{"formula": "V3Sc", "sg": "Fm-3m, No. 225", "case": "interchange of one V atom and one Sc atom, charge: 0", "xc": "ML-r2SCAN", "total energy change on exchanging the positions of two nearby atoms [eV]": 0.47}
{"formula": "InAlSb2", "sg": "P-4m2, No. 115", "case": "interchange of one Al atom and one In atom, charge: 0", "xc": "ML-r2SCAN+rVV10", "total energy change on exchanging the positions of two nearby atoms [eV]": -0.03}
{"formula": "Li2ZnGeSe4", "sg": "I-42m, No. 121", "case": "interchange of one Li atom and one Zn atom, charge: 0", "xc": "ML-r2SCAN", "total energy change on exchanging the positions of two nearby atoms [eV]": 0.40}
{"formula": "MgTi4S8", "sg": "F-43m, No. 216", "case": "interchange of one Mg atom and one Ti atom, charge: 0", "xc": "ML-r2SCAN", "total energy change on exchanging the positions of two nearby atoms [eV]": 0.22}
{"formula": "MgTiMoO6", "sg": "P42nm, No. 102", "case": "interchange of one Mo atom and one Ti atom, charge: 0", "xc": "ML-r2SCAN", "total energy change on exchanging the positions of two nearby atoms [eV]": 0.46}
{"formula": "Tc2PdPt16", "sg": "R3m, No. 160", "case": "interchange of one Pt atom and one Pd atom, charge: 0", "xc": "ML-r2SCAN", "total energy change on exchanging the positions of two nearby atoms [eV]": -0.18}
{"formula": "In6TeO12", "sg": "R-3, No. 148", "case": "interchange of one In atom and one Te atom, charge: 0", "xc": "ML-r2SCAN", "total energy change on exchanging the positions of two nearby atoms [eV]": 3.07}
{"formula": "Ca4PdO6", "sg": "R-3c, No. 167", "case": "interchange of one Ca atom and one Pd atom, charge: 0", "xc": "ML-r2SCAN", "total energy change on exchanging the positions of two nearby atoms [eV]": 3.45}
{"formula": "BaZr5O11", "sg": "P21/c", "case": "Zr and Ba on each other's sites, charge: 0", "xc": "ML-r2SCAN", "total energy change on exchanging the positions of two nearby atoms [eV]": 3.00}
{"formula": "MgHg2ZnTe4", "sg": "I-42m, No. 121", "case": "interchange of one Hg atom and one Mg atom, charge: 0", "xc": "ML-r2SCAN+rVV10", "total energy change on exchanging the positions of two nearby atoms [eV]": -0.04}
{"formula": "TiCr2ZrC2", "sg": "P63/mmc, No. 194", "case": "interchange of one Cr atom and one Ti atom, charge: 0", "xc": "ML-r2SCAN", "total energy change on exchanging the positions of two nearby atoms [eV]": 1.18}
{"formula": "V3Zn6Cu5Pd6", "sg": "P-43m", "case": "Pd and V on each other's sites, charge: 0", "xc": "ML-r2SCAN", "total energy change on exchanging the positions of two nearby atoms [eV]": 0.18}